{"compound": "film of LaZn on Ge(110)", "method": "ML-r2SCAN", "interfacial energy σ [J m⁻²]": -1.49}
{"compound": "film of Ag3Sn on SiGe(001)", "method": "ML-r2SCAN", "interfacial energy σ [J m⁻²]": 0.74}
{"compound": "film of VGe2 on InAlP2(001)", "method": "ML-r2SCAN", "interfacial energy σ [J m⁻²]": 1.00}
{"compound": "film of Ti2In5 on Si(110)", "method": "ML-r2SCAN", "interfacial energy σ [J m⁻²]": 0.81}
{"compound": "film of Gd on InAlP2(001)", "method": "ML-r2SCAN", "interfacial energy σ [J m⁻²]": -3.13}
{"compound": "film of FeGe on 3C-SiC(001)", "method": "ML-r2SCAN", "interfacial energy σ [J m⁻²]": 2.20}
{"compound": "film of V3B2 on AlSb(001)", "method": "ML-r2SCAN", "interfacial energy σ [J m⁻²]": 1.62}
{"compound": "film of VPt3 on Ga2AsSb(110)", "method": "ML-r2SCAN", "interfacial energy σ [J m⁻²]": 0.21}
{"compound": "film of Be4B on 4H-SiC(0001)", "method": "ML-r2SCAN", "interfacial energy σ [J m⁻²]": 1.89}
{"compound": "film of Pd2Ge on InAs(001)", "method": "ML-r2SCAN", "interfacial energy σ [J m⁻²]": 0.80}
{"compound": "film of Nb3Os on AlAs(001)", "method": "ML-r2SCAN", "interfacial energy σ [J m⁻²]": 1.04}
{"compound": "RhTe on AlN(0001)", "method": "ML-r2SCAN", "interfacial energy σ [J m⁻²]": 2.00}
{"compound": "film of Ir2Si on CdS(10-10)", "method": "ML-r2SCAN", "interfacial energy σ [J m⁻²]": 1.24}
{"compound": "film of IrO2 on c-BN(001)", "method": "ML-r2SCAN", "interfacial energy σ [J m⁻²]": -1.76}
{"compound": "ZrPt3 on F-terminated diamond(111)", "method": "ML-r2SCAN", "interfacial energy σ [J m⁻²]": -3.78}
{"compound": "film of PdGe on ZnTe(001)", "method": "ML-r2SCAN", "interfacial energy σ [J m⁻²]": 0.87}